Machine-learning estimates, not calculations

ML-predicted DFT-HSE06 predicts that an oxygen–oxygen defect pair (ON–ON) in wurtzite aluminum nitride (P6_3mc) (remark: shallow levels aren't counted) has a (0/2-) level relative to the valence band maximum of 5.57 eV.

estimated DFT-HSE06 predicts that a potassium–vacancy defect pair (K_i–v_Si) in 4H-silicon carbide (remark: shallow levels aren't counted) has a (0/-) level relative to the valence band maximum of 1.63 eV.

ML-predicted DFT-HSE06 predicts that an yttrium–tantalum defect pair (YO–TaY) in C-type yttrium oxide (remark: shallow levels aren't counted) has a (3+/2+) level relative to the valence band maximum of 3.1 eV.

surrogate DFT-HSE06 gives a tantalum–chlorine defect pair (TaHf–ClO) in hafnium silicate (I4_1/amd) (remark: shallow levels aren't counted) a (-/2-) level relative to the valence band maximum of 6.17 eV.

ML-estimated DFT-HSE06 predicts that Se on O's site next to Zn on Si's site in α-quartz SiO2 (P3221) (remark: shallow levels aren't counted) has a (+/0) level relative to the valence band maximum of 2.21 eV.

ML-DFT-HSE06 gives Cl on O's site next to interstitial Cu in alpha-Al2O3 (R-3c) (remark: shallow levels aren't counted) a (0/2-) level relative to the valence band maximum of 8 eV.

ML-DFT-HSE06 gives a lithium–beryllium defect pair (LiW–BeW) in 2H-tungsten diselenide (remark: shallow levels aren't counted) a (2-/3-) level relative to the valence band maximum of 1.17 eV.

estimated DFT-HSE06 gives a selenium–palladium defect pair (SeSi–PdSi) in diamond cubic silicon (Fd-3m) (remark: shallow levels aren't counted) a (+/0) level relative to the valence band maximum of 0.71 eV.